Task: estimate the ML-HSE result for the point defect Tl_Se in tetragonal Ag2BeSnSe4 (space group I-4) (remark: further charges may be stable).
Answer: (0/+1) defect level above the top of the valence band 0.90 eV

Task: estimate the ML-DD-RSH-CAM result for the point defect F_O in orthorhombic Te2MoO9 (space group Pbcn) (remark: further charges may be stable).
Answer: (0/+1) defect level above the top of the valence band 3.54 eV

Q: What does ML-DD-RSH-CAM give for the point defect F_O in cubic Cd2CaTeO6 (space group Fm-3m) (remark: further charges may be stable)?
A: The (0/+1) defect level above the top of the valence band is 4.53 eV.

Task: estimate the ML-r²SCAN with HSE06 band edges result for the point defect Vac_Si in trigonal Y6MgSi2S14 (space group P3) (remark: further charges may be stable).
Answer: (0/+1) defect level above the top of the valence band 1.25 eV

Q: What does ML-HSE give for the point defect Vac_S in monoclinic OsSi2S2 (space group P2_1/c) (remark: further charges may be stable)?
A: The (0/+1) defect level above the top of the valence band is 0.59 eV.

Task: estimate the ML-HSE result for the point defect Vac_O in orthorhombic Pr4GeO8 (space group Pnma) (remark: further charges may be stable; 4f levels left out).
Answer: (0/+1) defect level above the top of the valence band 4.20 eV

Q: What does ML-r²SCAN+rVV10 with HSE06 band edges give for the point defect Si_Ga in luzonite-type InGa3As4 (remark: further charges may be stable)?
A: The (0/+1) defect level above the top of the valence band is 1.00 eV.

Q: What does ML-r²SCAN with HSE06 band edges give for Cd on P's site in Sr2CdP2 (space group P3m1) (remark: further charges may be stable)?
A: The (0/+1) defect level above the top of the valence band is 0.77 eV.

Q: What does ML-r²SCAN with HSE06 band edges give for the point defect Tb_Sr in monoclinic SrGa2O4 (space group P2_1/c) (remark: further charges may be stable; 4f levels left out)?
A: The (0/+1) defect level above the top of the valence band is 4.67 eV.

Task: estimate the ML-r²SCAN+rVV10 with HSE06 band edges result for Be on Mg's site in AgMg2InSe4 (space group I-42m) (remark: further charges may be stable).
Answer: (0/+1) defect level above the top of the valence band 0.01 eV

Q: What does ML-r²SCAN with HSE06 band edges give for the point defect Te_i in hexagonal ZnTe (space group P6_3mc) (remark: further charges may be stable)?
A: The (0/+1) defect level above the top of the valence band is 0.32 eV.

Task: estimate the ML-HSE result for the point defect C_P in monoclinic CoP2 (space group P2_1/c) (remark: further charges may be stable).
Answer: (0/+1) defect level above the top of the valence band 0.23 eV

Task: estimate the ML-HSE result for the point defect Br_O in trigonal CaAs2O6 (space group P-31m) (remark: further charges may be stable).
Answer: (0/+1) defect level above the top of the valence band 4.65 eV

Task: estimate the ML-HSE result for Si on V's site in YVO4 (space group I41/a) (remark: further charges may be stable).
Answer: (0/+1) defect level above the top of the valence band 0.72 eV

Task: estimate the ML-r²SCAN with HSE06 band edges result for Tm on Mg's site in Mg6Se5S (space group C2/m) (remark: further charges may be stable; 4f levels left out).
Answer: (0/+1) defect level above the top of the valence band 2.77 eV

Task: estimate the ML-r²SCAN with HSE06 band edges result for the point defect Te_Cl in cubic K6MgBr6Cl2 (space group Fm-3m) (remark: further charges may be stable).
Answer: (0/+1) defect level above the top of the valence band 1.51 eV

Q: What does ML-DD-RSH-CAM give for the point defect Zr_Y in orthorhombic SrY2S4 (space group Pnma) (remark: further charges may be stable)?
A: The (0/+1) defect level above the top of the valence band is 2.72 eV.

Task: estimate the ML-HSE result for a substitutional vanadium impurity at the Zn site in orthorhombic ZnGeN2 (space group Pna2_1) (remark: further charges may be stable).
Answer: (0/+1) defect level above the top of the valence band 2.75 eV

Task: estimate the ML-HSE result for the point defect Cl_O in rhombohedral DyOF (space group R-3m) (remark: further charges may be stable; 4f levels left out).
Answer: (0/+1) defect level above the top of the valence band 5.71 eV

Q: What does ML-HSE give for the point defect Ge_i in triclinic Tl2GeS3 (space group P-1) (remark: further charges may be stable)?
A: The (0/+1) defect level above the top of the valence band is 1.38 eV.

Q: What does ML-HSE give for the point defect Nb_Ti in orthorhombic SrTi2O5 (space group Pnma) (remark: further charges may be stable)?
A: The (0/+1) defect level above the top of the valence band is 4.01 eV.

Q: What does ML-HSE give for the point defect Vac_S in trigonal Sc3InSeS6 (space group P-3m1) (remark: further charges may be stable)?
A: The (0/+1) defect level above the top of the valence band is 0.91 eV.

Q: What does ML-HSE give for the point defect Vac_Ti in cubic MgTiIrIn (space group F-43m) (remark: further charges may be stable)?
A: The (0/+1) defect level above the top of the valence band is 0.08 eV.

Task: estimate the ML-HSE result for Ti on La's site in LaBeB3O7 (space group Pc) (remark: further charges may be stable).
Answer: (0/+1) defect level above the top of the valence band 2.43 eV

Task: estimate the ML-HSE result for the point defect Zn_Se in tetragonal HgZn7Se4S4 (space group P-42m) (remark: further charges may be stable).
Answer: (0/+1) defect level above the top of the valence band 1.35 eV

Q: What does ML-DD-RSH-CAM give for the point defect Pt_Ti in orthorhombic TiO2 (space group Pbcn) (remark: further charges may be stable)?
A: The (0/+1) defect level above the top of the valence band is 1.27 eV.

Task: estimate the ML-r²SCAN with HSE06 band edges result for the point defect Co_Mg in orthorhombic Mg2GaPN4 (space group Pmn2_1) (remark: further charges may be stable).
Answer: (0/+1) defect level above the top of the valence band 1.08 eV

Task: estimate the ML-r²SCAN+rVV10 with HSE06 band edges result for the point defect Er_Ba in trigonal BaMg2P2 (space group P-3m1) (remark: further charges may be stable; 4f levels left out).
Answer: (0/+1) defect level above the top of the valence band 1.76 eV

Q: What does ML-HSE give for interstitial Mg in Mg3ZnTe4 (space group I-42m) (remark: further charges may be stable)?
A: The (0/+1) defect level above the top of the valence band is 2.48 eV.

Q: What does ML-HSE give for Al on Zn's site in Ca3Zn3Te2O12 (space group Ia-3d) (remark: further charges may be stable)?
A: The (0/+1) defect level above the top of the valence band is 4.13 eV.

Task: estimate the ML-HSE result for the point defect Mg_K in cubic K3Sb (space group Fm-3m) (remark: further charges may be stable).
Answer: (0/+1) defect level above the top of the valence band 1.45 eV

Task: estimate the ML-HSE result for the point defect H_i in cubic MgZrIrIn (space group F-43m) (remark: further charges may be stable).
Answer: (0/+1) defect level above the top of the valence band 1.09 eV